## Sc-Zn-Ga compound Sc$_{2}$Zn$_{2}$Ga (C2/c)
ML-r²SCAN results
optical dielectric constant (imaginary part, 633 nm): 13.7

## Ca-Mg-Ga compound CaMgGa (Pnma)
ML-r²SCAN results
optical dielectric constant (imaginary part, 633 nm): 21.5

## holmium gold antimonide (Ho$_{5}$Au$_{2}$Sb) (I4/mcm)
ML-r²SCAN results
optical dielectric constant (imaginary part, 633 nm): 13.0

## Co7PtSi16 (P6/mmm)
ML-r²SCAN results
optical dielectric constant (imaginary part, 633 nm): 8.5

## La-Mg-Sc-Ni compound La$_{17}$Mg$_{3}$Sc$_{3}$Ni$_{15}$ (P3m1)
ML-r²SCAN results
optical dielectric constant (imaginary part, 633 nm): 20.0

## Sc-Zn-Mg compound ScZnMg$_{2}$ (P4/mmm)
ML-r²SCAN results
optical dielectric constant (imaginary part, 633 nm): 13.1

## barium gadolinium manganese oxide (BaGdMn$_{2}$O$_{5}$) (P4/mmm)
ML-r²SCAN+U results
optical dielectric constant (imaginary part, 633 nm): 0.1

## Sc-Ag-Cu compound ScAgCu (P$\bar{3}$m1)
ML-r²SCAN results
optical dielectric constant (imaginary part, 633 nm): 12.1

## Ga$_{6}$Mg$_{2}$Sc$_{2}$YZn$_{8}$ (R3m)
ML-r²SCAN results
optical dielectric constant (imaginary part, 633 nm): 34.1

## SrV2Ag2Zn7 (R-3m)
ML-r²SCAN results
optical dielectric constant (imaginary part, 633 nm): 21.4

## Sc-Au-Sn-Co compound Sc$_{4}$AuSnCo$_{2}$ (P$\bar{6}$m2)
ML-r²SCAN results
optical dielectric constant (imaginary part, 633 nm): 18.4

## Sr-Ag-Au compound Sr$_{2}$AgAu$_{3}$ (P4mm)
ML-r²SCAN results
optical dielectric constant (imaginary part, 633 nm): 13.3

## BaIr4In6 (I-42m)
ML-r²SCAN results
optical dielectric constant (imaginary part, 633 nm): 13.2

## Y4AsTe3 (Pm-3m)
ML-r²SCAN+rVV10 results
optical dielectric constant (imaginary part, 633 nm): 2.5

## B$_{2}$La$_{2}$N$_{2}$NiTi (P$\bar{4}$m2)
ML-r²SCAN results
optical dielectric constant (imaginary part, 633 nm): 12.3

## LaRhAl3 (Pnma)
ML-r²SCAN results
optical dielectric constant (imaginary part, 633 nm): 18.2

## PoNbZn (Pm-3n)
ML-r²SCAN results
optical dielectric constant (imaginary part, 633 nm): 15.3

## As$_{8}$OSe$_{3}$Sn$_{4}$Y$_{16}$ (Pmmm)
ML-r²SCAN+rVV10 results
optical dielectric constant (imaginary part, 633 nm): 9.8

## Ca-Al-Au compound CaAlAu$_{4}$ (P6/mmm)
ML-r²SCAN results
optical dielectric constant (imaginary part, 633 nm): 11.1

## Pt-Zn compound Pt$_{12}$Zn$_{5}$ (I4/m)
ML-r²SCAN results
optical dielectric constant (imaginary part, 633 nm): 28.2

## V-Sc compound V$_{3}$Sc (Pm$\bar{3}$n)
ML-r²SCAN results
optical dielectric constant (imaginary part, 633 nm): 24.1

## scandium rhodium silver germanide (Sc$_{3}$Rh$_{2}$Ag$_{2}$Ge$_{4}$) (Immm)
ML-r²SCAN results
optical dielectric constant (imaginary part, 633 nm): 19.7

## Ca10Pt4O3 (I4/mmm)
ML-r²SCAN results
optical dielectric constant (imaginary part, 633 nm): 8.1

## AuNV$_{2}$ (P4/mmm)
ML-r²SCAN results
optical dielectric constant (imaginary part, 633 nm): 24.6

## Sc2PaZn3Bi3 (Pnnm)
ML-r²SCAN results
optical dielectric constant (imaginary part, 633 nm): 23.2

## yttrium iridium antimonide (Y$_{3}$Ir$_{3}$Sb) (Cmcm)
ML-r²SCAN results
optical dielectric constant (imaginary part, 633 nm): 17.9

## GeLaSiTi$_{2}$ (I4mm)
ML-r²SCAN results
optical dielectric constant (imaginary part, 633 nm): 18.8

## C$_{2}$Sb$_{2}$Ti$_{5}$ (Cmce)
ML-r²SCAN results
optical dielectric constant (imaginary part, 633 nm): 15.2

## Ti-Ni-Rh compound TiNi$_{2}$Rh (P4/mmm)
ML-r²SCAN results
optical dielectric constant (imaginary part, 633 nm): 50.8

## titanium chromium germanide (Ti$_{15}$Cr$_{4}$Ge$_{6}$) (P$\bar{6}$m2)
ML-r²SCAN results
optical dielectric constant (imaginary part, 633 nm): 24.8

## hafnium tungsten boride (Hf$_{2}$WB$_{6}$) (P6/mmm)
ML-r²SCAN results
optical dielectric constant (imaginary part, 633 nm): 14.3

## ordered PtGa$_{0.2}$Al$_{0.8}$ (P4/mmm)
ML-r²SCAN results
optical dielectric constant (imaginary part, 633 nm): 8.8